# Estimates from a network trained on simulations (not first-principles results)

Formula & Space group & Functional & Estimated band gap [eV] \\
\hline
NaNi(CN)2Br & P-1 & ML-HSE & 3.57 \\
Y$_{3}$Pt(PO$_{4}$)$_{4}$ & P1 & ML-HSE & 2.62 \\
Zn$_{7}$Cd$_{5}$Ag$_{2}$Cl$_{22}$ & P4/m & ML-HSE & 3.25 \\
P$_{6}$Se & Cmcm & ML-DD-r²SCANH with spin-orbit coupling & 1.00 \\